Machine-learning estimates, not calculations

According to surrogate HSE06, the vanadium interstitial adjacent to Ba replacing Ga in beta-gallia [C2/m] (remark: shallow levels aren't counted) has a transition level ε(1+/0) measured from the VBM of 3.54 eV. According to ML-HSE06, Se(O)-P(Si) in α-quartz silicon dioxide (remark: shallow levels aren't counted) has a transition level ε(1+/1-) measured from the VBM of 5.51 eV. At the surrogate HSE06 level, K(In)-C(O) in bixbyite indium sesquioxide (remark: shallow levels aren't counted) shows a transition level ε(4+/2+) measured from the VBM of 1.79 eV. According to estimated HSE06, Hf(i)-Co(i) in monoclinic hafnium dioxide [P21/c] (remark: shallow levels aren't counted) has a transition level ε(5+/4+) measured from the VBM of 3.09 eV. At the ML-HSE06 level, the vanadium interstitial adjacent to the O self-interstitial in alpha-aluminium oxide (remark: shallow levels aren't counted) shows a transition level ε(0/1-) measured from the VBM of 5.38 eV. At the ML-predicted HSE06 level, Y(Zr)-Lu(Zr) in baddeleyite (zirconium oxide) (remark: shallow levels aren't counted) shows a transition level ε(1+/0) measured from the VBM of 0.38 eV. At the surrogate HSE06 level, Si(Hf)-In(Zr) in monoclinic HZO (HfZrO4) [Pc] (an ordered alloy) (remark: shallow levels aren't counted) shows a transition level ε(0/1-) measured from the VBM of 1.13 eV. According to estimated HSE06, Hf(Ga)-As(N) in hexagonal gallium(III) nitride (remark: shallow levels aren't counted) has a transition level ε(2+/1+) measured from the VBM of 0.04 eV. At the ML-predicted HSE06 level, Ge on Si's site next to P on N's site in beta-Si3N4 [P63/m] (remark: shallow levels aren't counted) shows a transition level ε(2+/1+) measured from the VBM of 0.8 eV. At the ML-predicted HSE06 level, Co(i)-Ga(N) in cubic boron nitride (BN) [F-43m] (remark: shallow levels aren't counted) shows a transition level ε(2+/1+) measured from the VBM of 1.16 eV. At the ML-estimated HSE06 level, H(i)-W(Si) in 3C-silicon carbide (remark: shallow levels aren't counted) shows a transition level ε(1+/0) measured from the VBM of 1.66 eV. According to ML-predicted HSE06, Co(Ge)-B(Si) in zinc-blende SiGe (an ordered alloy) (remark: shallow levels aren't counted) has a transition level ε(0/1-) measured from the VBM of 0.49 eV. At the surrogate HSE06 level, Mn(Sn)-K(Sn) in rutile stannic oxide [P42/mnm] (remark: shallow levels aren't counted) shows a transition level ε(1+/0) measured from the VBM of 0.53 eV. At the ML-estimated HSE06 level, Zn(Al)-Y(Al) in w-aluminum nitride (remark: shallow levels aren't counted) shows a transition level ε(1+/0) measured from the VBM of 0.19 eV. At the estimated HSE06 level, K(i)-As(C) in diamond (carbon) (remark: shallow levels aren't counted) shows a transition level ε(2+/1+) measured from the VBM of 3.52 eV. At the surrogate HSE06 level, Zr(Ti)-La(Ti) in anatase (titania) (remark: shallow levels aren't counted) shows a transition level ε(1+/0) measured from the VBM of 0.9 eV.